Estimates for ideal, clean interfaces

estimated r2SCAN+rVV10 run on hexagonal AlTi4N3(0001) on cubic BN(110) (remark: this method failed a lab check: work of separation) finished: work of separation = 4 J/m²